# ML estimates (not calculations)

According to ML-r²SCAN, Mn3Pd2TlB8 (space group P-6m2) has a room-temperature resistivity of 25 uOhm cm.
According to ML-GGA-PBEsol, Th4CoSn2C4 (space group I4/m) has a room-temperature resistivity of 66 uOhm cm.
At the ML-r²SCAN level, Sc3Si5SnMoPd4 (space group P3212) shows a room-temperature resistivity of 69 uOhm cm.
According to ML-r²SCAN, MgAl3In4 (space group Pm-3m) has a room-temperature resistivity of 7 uOhm cm.
According to ML-r²SCAN, Nb7CuIn2 (space group P4/mmm) has a room-temperature resistivity of 57 uOhm cm.
At the ML-r²SCAN level, Na3Si3Mo5Pt6Rh3 (space group P2/m) shows a room-temperature resistivity of 48 uOhm cm.
At the ML-r²SCAN level, Sr3Ag4Ge2 (space group C2/m) shows a room-temperature resistivity of 56 uOhm cm.
According to ML-r²SCAN, Hf2Be3NbB3 (space group P63/mmc) has a room-temperature resistivity of 16 uOhm cm.
At the ML-r²SCAN level, Ac3Zr4AlSN4 (space group P-6m2) shows a room-temperature resistivity of 55 uOhm cm.
According to ML-r²SCAN, Co7Ge6W14 (space group Pm-3m) has a room-temperature resistivity of 64 uOhm cm.
At the ML-r²SCAN level, TaPtZn (space group P-62m) shows a room-temperature resistivity of 54 uOhm cm.
According to ML-GGA-PBEsol, ZnAg2Te4 (space group Fd-3m) has a room-temperature resistivity of 65 uOhm cm.
At the ML-GGA-PBEsol level, VPd3 (space group Pm-3m) shows a room-temperature resistivity of 28 uOhm cm.
According to ML-GGA-PBEsol, FeNi3Te4 (space group Pmmm) has a room-temperature resistivity of 44 uOhm cm.
According to ML-PBEsol + SOC, CaAuSn3 (space group I4mm) has a room-temperature resistivity of 27 uOhm cm.
According to ML-PBEsol + SOC, La15Zn13Pd5 (space group P-62m) has a room-temperature resistivity of 195 uOhm cm.
According to ML-GGA-PBEsol, Ca4Pd4Ge3 (space group C2/c) has a room-temperature resistivity of 58 uOhm cm.
At the ML-r²SCAN level, NpTe3 (space group Cmcm) shows a room-temperature resistivity of 50 uOhm cm.
According to ML-r²SCAN, EuNiGe3 (space group Cmmm) has a room-temperature resistivity of 36 uOhm cm.
At the ML-r²SCAN level, Y3Ga15Co2Ir4 (space group Immm) shows a room-temperature resistivity of 49 uOhm cm.
At the ML-r²SCAN level, CuNi4 (space group I4/m) shows a room-temperature resistivity of 3.4 uOhm cm.
According to ML-r²SCAN, GdB (space group R-3m) has a room-temperature resistivity of 43 uOhm cm.
At the ML-GGA-PBEsol level, Na2TaMnO6 (space group R-3m) shows a room-temperature resistivity of 85 uOhm cm.
At the ML-r²SCAN level, CuAuFe (space group I4/mmm) shows a room-temperature resistivity of 7 uOhm cm.